None of the values below was calculated or measured; each is a machine-learned estimate of what the named method would yield. Some random noise has been added.

We report the ML-estimated r2SCAN+rVV10 relaxed separation energy per unit area for Hf(0001) on Hf-ended HfB2(0001) (aluminium diboride structure) with O at a dose of 1.2e15 cm^-2 between them (remark: this method has passed no lab check, and failed one on pairs that react) as 2.6 J/m².
When the Sn(100)/W-ended W2B(001) (CuAl2 structure) boundary decorated with N at a coverage of 0.90 ML (remark: not checked against measurements) is treated with ML-estimated r2SCAN, the relaxed work of separation (impurity left on the energetically preferred surface) is 0.8 J/m².
In the case of an overlayer of Fe(110) on BaO-ended cubic perovskite-type BaSnO3(001) with 3/4 ML of S at the buried interface (remark: this method failed a lab check: a work of adhesion's change between two substrates), the relaxed separation work from ML-estimated r2SCAN+rVV10 is 0.4 J/m2.
What does ML-estimated r2SCAN+rVV10 give for the relaxed work of separation (cost per unit area of detaching the film, with the impurity on the more favourable face) of Ni(001) on rutile-type TiO2(110) with O at a dose of 1.3e15 cm^-2 trapped beneath the film (remark: this method failed a lab check: a work of adhesion's change between two substrates)? 0.7 J/m².
Turning to In(101) in contact with orthorhombic perovskite-type LaGaO3(120) across an interface containing 8.8 atoms of F per square nanometre (remark: not checked against measurements), the ML-estimated r2SCAN relaxed separation work amounts to 1.3 J/m2.
Checked the ML-estimated r2SCAN+rVV10 work of separation after relaxation for the interface between CuAu(101) and α-MoB-type MoB(112) containing an amount of Ti equivalent to 0.25 ML (remark: this method has passed no lab check, and failed one on pairs that react) and got about 3.2 J/m2.
ML-estimated r2SCAN+rVV10 film-substrate work of separation (including relaxation, with the impurity remaining on the surface where it is more stable) for the Ag(001)/ZrO2(-111) (baddeleyite structure) interface after the addition of 1.1e15 atoms/cm² of B (remark: this method failed a lab check: a work of adhesion's change between two substrates): 1.2 J/m².
Applied to a film of La(111) on Ti-ended TiB2(0001) (aluminium diboride structure) with F at a dose of 8.4e14 cm^-2 at the interface (remark: this method has passed no lab check, and failed one on pairs that react), ML-estimated r2SCAN+rVV10 gives the interfacial work of separation as 1.41 J/m2.
Based on ML-estimated r2SCAN+rVV10, the work of separation (relaxed, with the impurity staying on whichever surface gives the lower energy) for fluorite-type CaF2(111) covered first with an amount of N equivalent to 1/2 ML and then with Ir(001) (remark: this method failed a lab check: a work of adhesion's change between two substrates) is estimated at about 0.5 J/m².
We consider Nb(110) on fluorite-type CaF2(111) with 1.3e15 atoms/cm² of N where the two meet (remark: not checked against measurements), for which the ML-estimated r2SCAN relaxed work of separation (cost per unit area of detaching the film, with the impurity on the more favourable face) is about 0.6 J/m2.
For the relaxed work of separation of the Pd(001)/tetragonal zirconia-type ZrO2(101) junction incorporating Si impurities at 5.5e14 cm⁻² (remark: not checked against measurements), ML-estimated r2SCAN yields 0.2 J/m2.
The ML-estimated r2SCAN+rVV10 value of the relaxed work of separation (cost per unit area of detaching the film, with the impurity on the more favourable face) for Cd(0001) bonded to ReB2(10-10) (rhenium diboride structure) with 1.0e15 atoms/cm² of B in between (remark: this method has passed no lab check, and failed one on pairs that react) is about 1.77 J/m².
When Os(0001) in contact with anti-CdI2-type Ta2C(01-12) across an interface containing 6.6 atoms/nm² of N (remark: this method has passed no lab check, and failed one on pairs that react) is treated with ML-estimated r2SCAN+rVV10, the relaxed work of separation is 3.27 J/m².
Our ML-estimated r2SCAN estimate of the relaxed work of separation for Sb(0001) on AlN(11-20) (wurtzite structure) with H at 3.7 atoms per nm² where the two meet (remark: not checked against measurements) is 0.4 J/m².
Our ML-estimated r2SCAN+rVV10 estimate of the relaxed separation energy per unit area for Cu(001) on α-MoB-type MoB(112) with 10.4 atoms/nm² of Cr where the two meet (remark: this method has passed no lab check, and failed one on pairs that react) is 3.94 J/m2.
At the ML-estimated r2SCAN level, the interfacial work of separation (both surfaces relaxed, impurity retained by the one that binds it more strongly) for KBr(110) (rock salt structure) covered first with 12.7 atoms/nm² of F and then with Be(0001) (remark: not checked against measurements) is 0.3 J/m2.
The entry for a layer of Ag(111) on a substrate of sinoite-type Si2N2O(010) with 8.1 atoms/nm² of F sandwiched between them (remark: not checked against measurements) records the ML-estimated r2SCAN separation energy per unit area (after relaxation, impurity kept on the side that minimizes the energy) as 1.3 J/m².
